These calculated values have been blurred a little, so none is exact.

The value we adopt for the approximate DFT-HSE06 (+/-) CTL below the CBM of a complex of H at an interstitial site and Sr substituting for Hf in monoclinic hafnia (No. 14) (remark: the host may rearrange around Sr_Hf–H_i(+1)) is 5.1 eV.
When Ga substituting for P in ZB indium phosphide is treated with approximate DFT-HSE06, the (0/-) CTL below the CBM is 1.1 eV.
We consider Cu at an interstitial site in monoclinic hafnia (No. 14), for which the approximate DFT-HSE06 (3+/2+) CTL below the CBM is 5.3 eV.
Density functional theory with approximate DFT-HSE06 puts the (0/-) CTL below the CBM for Al on C's site next to O on C's site in C (Fd-3m) at 1.85 eV.
Q: What is the approximate DFT-HSE06 (0/-) CTL below the CBM for a complex of a B vacancy and C substituting for B in zinc-blende boron nitride? A: 3.98 eV.
For a complex of antisite N on the O sublattice and Al substituting for Si in sinoite (disilicon dinitride oxide), we find the approximate DFT-HSE06 (0/-) CTL below the CBM to be 5.7 eV.
The approximate DFT-HSE06 functional places the (+/0) CTL below the CBM for a complex of Mg substituting for Zn and Li substituting for Zn in IGZO (InGaZnO4) (No. 10, ordered alloy) at 2.36 eV.
The (-/2-) CTL below the CBM obtained with approximate DFT-HSE06 for a complex of a Si vacancy and Ti substituting for Si in beta-silicon nitride (No. 176) (remark: the host may rearrange around Ti_Si–v_Si(-1); the host may rearrange around Ti_Si–v_Si(-2); Ti_Si–v_Si can rearrange into a lower defect) is about 4.38 eV.
Approximate DFT-HSE06 predicts the (-/2-) CTL below the CBM for Cd on Ga's site next to Zn on Ga's site in zinc-blende GaP (F-43m) to be 1.2 eV.
The (0/2-) CTL below the CBM that approximate DFT-HSE06 assigns to F on O's site next to F on O's site in HfSiO4 (I41/amd) (remark: F_O–F_O(0) has rearranged away from the named sites; the host may rearrange around F_O–F_O(0); the host may rearrange around F_O–F_O(-2)) is 0.84 eV.
According to approximate DFT-HSE06, the (+/0) CTL below the CBM for Sc on Hf's site next to Si on Hf's site in HfZrO4 (Pc, an ordered alloy) (remark: the host may rearrange around Sc_Hf–Si_Hf(+1)) equals 5.3 eV.
We report the approximate DFT-HSE06 (3+/2+) CTL below the CBM for a complex of Se substituting for P and antisite P on the In sublattice in zinc-blende indium phosphide (remark: at or just beyond a band edge in HSE06) as 2.1 eV.
The approximate DFT-HSE06 number for the (0/-) CTL below the CBM of a complex of C substituting for N and Al substituting for B in hexagonal boron nitride is 3.62 eV.
For O on S's site next to interstitial H in 2H-WS2 (P63/mmc) (remark: at or just beyond a band edge in HSE06), the approximate DFT-HSE06 (0/-) CTL below the CBM is about -0.14 eV.
If approximate DFT-HSE06 is used for a complex of Ta substituting for Hf and N substituting for O in ferroelectric orthorhombic hafnia, the resulting (4+/3+) CTL below the CBM is about 4.34 eV.
Based on approximate DFT-HSE06, the (3+/2+) CTL below the CBM for N on O's site next to N on O's site in rhombohedral LaAlO3 (R-3c) is estimated at 3.4 eV.
